KBi$_{3}$C$_{2}$N$_{6}$ in Cmc2$_{1}$, No. 36 was studied in ML-DD-r2SCANH with spin-orbit coupling, where its smallest vertical gap relative to the band gap E$_{g}$, both from DD-r2SCANH equals 0.232 eV.
Y$_{2}$NbO$_{8}$P in I$\bar{4}$m2, No. 119 was studied in ML-DD-r2SCANH with spin-orbit coupling, where its smallest vertical gap relative to the band gap E$_{g}$, both from DD-r2SCANH equals 0.026 eV.
Within ML-DD-r2SCANH with spin-orbit coupling, LuScO2F2 in C2/c is found to have a smallest vertical gap relative to the band gap E$_{g}$, both from DD-r2SCANH of 0.039 eV.
Mg$_{2}$Y$_{2}$SO$_{5}$ in C222$_{1}$, No. 20 was studied in ML-DD-r2SCANH with spin-orbit coupling, where its smallest vertical gap relative to the band gap E$_{g}$, both from DD-r2SCANH equals 0.027 eV.
the magnesium tantalum nitride Mg$_{2}$TaN$_{3}$ in Cc, No. 9 was studied in ML-DD-r2SCANH with spin-orbit coupling, where its smallest vertical gap relative to the band gap E$_{g}$, both from DD-r2SCANH equals 0.235 eV.
Within ML-DD-r2SCANH with spin-orbit coupling, the strontium calcium hydride Sr$_{2}$Ca$_{3}$H$_{10}$ in C2/m, No. 12 is found to have a smallest vertical gap relative to the band gap E$_{g}$, both from DD-r2SCANH of 0.315 eV.
Sr2As2O7 in Cmc21 was studied in ML-DD-r2SCANH with spin-orbit coupling, where its smallest vertical gap relative to the band gap E$_{g}$, both from DD-r2SCANH equals 0.097 eV.
GaPtF7 in P21 was studied in ML-DD-r2SCANH with spin-orbit coupling, where its smallest vertical gap relative to the band gap E$_{g}$, both from DD-r2SCANH equals 0.013 eV.
Within ML-DD-r2SCANH with spin-orbit coupling, CdAg$_{2}$SiSeS$_{3}$ in Cm, No. 8 is found to have a smallest vertical gap relative to the band gap E$_{g}$, both from DD-r2SCANH of 0.145 eV.
Within ML-DD-r2SCANH with spin-orbit coupling, the calcium cadmium selenide Ca$_{2}$CdSe$_{3}$ in Pc, No. 7 is found to have a smallest vertical gap relative to the band gap E$_{g}$, both from DD-r2SCANH of 0.000 eV.
Within ML-DD-r2SCANH with spin-orbit coupling, Ca$_{2}$Ge$_{3}$Te$_{9}$Pb$_{4}$ in P222, No. 16 is found to have a smallest vertical gap relative to the band gap E$_{g}$, both from DD-r2SCANH of 0.065 eV.
the magnesium niobium nitride Mg$_{2}$NbN$_{3}$ in Imm2, No. 44 was studied in ML-DD-r2SCANH with spin-orbit coupling, where its smallest vertical gap relative to the band gap E$_{g}$, both from DD-r2SCANH equals 0.336 eV.
Within ML-DD-r2SCANH with spin-orbit coupling, BiNaBa$_{4}$Sb$_{4}$Se$_{13}$ in R$\bar{3}$m, No. 166 is found to have a smallest vertical gap relative to the band gap E$_{g}$, both from DD-r2SCANH of 0.054 eV.
Within ML-DD-r2SCANH, the sodium vanadium oxide Na$_{2}$V$_{4}$O$_{11}$ in C2, No. 5 is found to have a smallest vertical gap relative to the band gap E$_{g}$, both from DD-r2SCANH of 0.115 eV.
Within ML-DD-r2SCANH with spin-orbit coupling, the zirconium chromium nitride Zr$_{3}$CrN$_{6}$ in Cmc2$_{1}$, No. 36 is found to have a smallest vertical gap relative to the band gap E$_{g}$, both from DD-r2SCANH of 0.178 eV.
Within ML-DD-r2SCANH with spin-orbit coupling, CdOHCl in P6$_{3}$mc, No. 186 is found to have a smallest vertical gap relative to the band gap E$_{g}$, both from DD-r2SCANH of 0.002 eV.
RbLi3PS6 in P21 was studied in ML-DD-r2SCANH, where its smallest vertical gap relative to the band gap E$_{g}$, both from DD-r2SCANH equals 0.032 eV.
the potassium chromium oxide K$_{2}$Cr$_{2}$O$_{7}$ in C2/c, No. 15 was studied in ML-DD-r2SCANH with spin-orbit coupling, where its smallest vertical gap relative to the band gap E$_{g}$, both from DD-r2SCANH equals 0.014 eV.
Within ML-DD-r2SCANH with spin-orbit coupling, the sodium aluminum selenide Na$_{4}$Al$_{2}$Se$_{5}$ in P$\bar{1}$, No. 2 is found to have a smallest vertical gap relative to the band gap E$_{g}$, both from DD-r2SCANH of 0.010 eV.
Ca2Ta2O7 in Cmc21 was studied in ML-DD-r2SCANH with spin-orbit coupling, where its smallest vertical gap relative to the band gap E$_{g}$, both from DD-r2SCANH equals 0.093 eV.
Within ML-DD-r2SCANH with spin-orbit coupling, Sc3InS8 in Cm is found to have a smallest vertical gap relative to the band gap E$_{g}$, both from DD-r2SCANH of 0.223 eV.
BaSr2As2S6 in Cc was studied in ML-DD-r2SCANH, where its smallest vertical gap relative to the band gap E$_{g}$, both from DD-r2SCANH equals 0.046 eV.
the lithium zinc gallium selenide LiZn$_{2}$GaSe$_{4}$ in I$\bar{4}$2m, No. 121 was studied in ML-DD-r2SCANH with spin-orbit coupling, where its smallest vertical gap relative to the band gap E$_{g}$, both from DD-r2SCANH equals 0.000 eV.
Al$_{2}$DyPBr$_{6}$ in P3, No. 143 was studied in ML-DD-r2SCANH with spin-orbit coupling (remark: 4f levels left out), where its smallest vertical gap relative to the band gap E$_{g}$, both from DD-r2SCANH equals 0.024 eV.